Estimated by a model fitted to DFT

compound  symmetry  system  method  remark  result
2H-MoS2  -  substitutional Zn on the Mo sublattice paired with the Mo vacancy  estimated HSE06  shallow levels aren't counted  charge transition level (0/-1) below the conduction band minimum 1.2 eV
alpha-quartz SiO2  P3221  substitutional Hf on the Si sublattice paired with a Te atom occupying an O site  ML-HSE06  shallow levels aren't counted  0/-1 level below the conduction band minimum 0.78 eV